Approximate values from a learned model (not calculations)

Gd3B5O12 [Ia-3d] by ML-r2SCAN meta-GGA → distance to the next valence band 0.000 eV
C16H15ClF2O2S [P-1] by ML-r2SCAN+rVV10 → distance to the next valence band 0.041 eV